Output of a DFT surrogate for real and hypothetical materials (not first-principles results):

crystal	symmetry	functional	remark	highest optical phonon frequency at Γ [cm^-1]
LaVO3	C2/c	ML-r²SCAN+U	without LO-TO splitting	688
diuranium oxide phosphate	Cmce	ML-r²SCAN+U	without LO-TO splitting	1185
TiNb(PO4)3	R3c	ML-r²SCAN	without LO-TO splitting	1283
BeCs2O2	I4/mmm	ML-r²SCAN	without LO-TO splitting	1253
SrMgO2	P3121	ML-r²SCAN	without LO-TO splitting	681
Ba3Te2O9	C2/c	ML-HSE06	without LO-TO splitting	784
Ba2Bi2Ca2F19	F-43m	ML-r²SCAN	without LO-TO splitting	546
In2O5Sn	P-1	ML-HSE06	without LO-TO splitting	730
O20PV7	C2/m	ML-r²SCAN+rVV10	without LO-TO splitting	1154
AgCrSF2	P4/mmm	ML-r²SCAN	without LO-TO splitting	501
VIn2Te2Rh4Br18	Ia-3	ML-r²SCAN+U	without LO-TO splitting	264
CaSiRuO6	P-31c	ML-r²SCAN	without LO-TO splitting	801
LuMn7O19Sr4	P-42_1m	ML-r²SCAN+U	without LO-TO splitting	741
AuNdSn	P6_3mc	ML-r²SCAN	without LO-TO splitting	156
AlCrMnO6	P4_2nm	ML-r²SCAN	without LO-TO splitting	788
Sr2Y2Sc6In4O3	I4/mmm	ML-r²SCAN	without LO-TO splitting	415